A fitted model's guesses for materials that may not exist:

Q: What does ML-HSE06 give for tetragonal Zn3VSe4 (space group P-42m)?
A: The estimated band gap is 1.55 eV.

Q: What does ML-r2SCAN+rVV10 give for Ir(111) on SiC(110) (zinc blende structure) (remark: this method failed a lab check)?
A: The reversible work per unit area to separate the interface into two free surfaces is 4.02 J/m².

Q: What does ML-HSE06 give for triclinic BaLi12GeBr16 (space group P1)?
A: The estimated band gap is 4.64 eV.

Q: What does ML-r2SCAN give for tetragonal CaRu2GeSi (space group I4mm)?
A: The intraband plasma frequency is 2.93 eV.

Task: estimate the ML-HSE06 result for the (0001) surface of FrSmS2 (space group R-3m) (from the bulk band edges) (remark: 4f levels left out).
Answer: E_vac − E_VBM 2.41 eV

Task: estimate the ML-r2SCAN+rVV10 result for the (10-11) surface of RbGdSe2 (space group R-3m) (from the bulk band edges).
Answer: E_vac − E_VBM 4.42 eV

Q: What does ML-HSE06 give for the (1 1 0) monoclinic BeAs2 surface (space group P2_1/c) (from the bulk band edges)?
A: The E_vac − E_VBM is 5.15 eV.

Task: estimate the ML-r2SCAN result for Sr4ZnO5 (space group I-4).
Answer: direction-averaged phonon thermal conductivity of the isotopically pure crystal at 300 K from the Boltzmann transport equation with r2SCAN 3.8 W/(m·K)

Task: estimate the ML-r2SCAN result for the (1 0 0) triclinic C14H13N5O5 surface (space group P-1).
Answer: ΔE_H* (r2SCAN) -0.03 eV

Task: estimate the ML-r2SCAN+U result for monoclinic TaWO4 (space group C2/m).
Answer: incompressibility 217 GPa

Task: estimate the ML-r2SCAN result for MgSr(CO3)2 (space group C2/c) (remark: without LO-TO splitting).
Answer: highest Γ-point phonon frequency 1509 cm-1

Q: What does ML-r2SCAN give for rhombohedral NaNdSe2 (space group R-3m) (at 300 K)?
A: The lattice thermal conductivity κl in the absence of isotopic disorder is 2.96 W/(m·K).